The ML-estimated total thermal conductivity of LiCdSb, for what it's worth, is 3.31 W m⁻¹ K⁻¹.
The standard ML-estimated thermal conductivity of ZnPPtF11 is 3.16 W/mK.
Answer: the room-temperature ML-estimated thermal conductivity of SrH4SeO6 is 1.10 W/(m K).
Ni5As1.4Sb0.6, ML-estimated thermal conductivity: 12.5 W/(m K) (RT)